Estimates for ideal, clean interfaces

surrogate r2SCAN+rVV10 predicts that a TiO$_2$(110) (P4$_2$/mnm)/Nb$_2$O$_5$(100) stack has a W$_{sep}$ of 1 J m⁻².
surrogate r2SCAN+rVV10 gives a cubic C(100)/Lu$_2$Si$_2$O$_7$(110) stack a W$_{sep}$ of 1.2 J m⁻².